Estimates for ideal, clean interfaces

Q: What does surrogate r2SCAN+rVV10 give for I-42m Cu2ZnGeS4(001) on Fm-3m LiBr(100)?
A: The work of separation is 0.46 J/m^2.

Task: estimate the surrogate r2SCAN+rVV10 result for Pnnm CuSe2(101) on Fm-3m PaAs(100).
Answer: work of separation 2.38 J/m^2

Q: What does surrogate r2SCAN+rVV10 give for I4/mcm Mo5Si3(110) on R-3m Sb(01-15)?
A: The work of separation is 2.27 J/m^2.

Task: estimate the surrogate r2SCAN+rVV10 result for P6/mmm FeSn(20-21) on R-3 Pd20Te7(11-20).
Answer: work of separation 2.34 J/m^2

Q: What does surrogate r2SCAN+rVV10 give for a RbI(100)/BaS(100) stack?
A: The work of separation is 0.24 J/m^2.

Q: What does surrogate r2SCAN+rVV10 give for a NbGe$_2$(10$\bar{1}$0)/Nb(110) stack?
A: The work of separation is 3.61 J/m^2.

Task: estimate the surrogate r2SCAN+rVV10 result for a tetragonal MoO$_2$(100)/Ta$_2$Se$_3$(10$\bar{1}$) stack.
Answer: work of separation 0.4 J/m^2

Task: estimate the surrogate r2SCAN+rVV10 result for Pm-3m PrHg(110) on R-3m RbHoO2(0001) (remark: this method failed a lab check: work of separation).
Answer: work of separation 0.28 J/m^2